compound, space group, functional, result
silver lanthanum gold oxide AgLa4AuO8, Cmmm, ML-r2SCAN, estimated band gap with SOC 1.54 eV
SiSn12Ge, C2/c, ML-r2SCAN, width of the hyperbolic region 0.000 eV
niobium copper carbide Nb4CuC3, P63/mmc, ML-r2SCAN, ρ × λ (worst axis) 22.9 ×10⁻¹⁶ Ω m²
lithium calcium iridium hydride LiCaIrH6, F-43m, ML-r2SCAN shifted to the HSE06 gap with spin–orbit coupling, Abbe number 30.7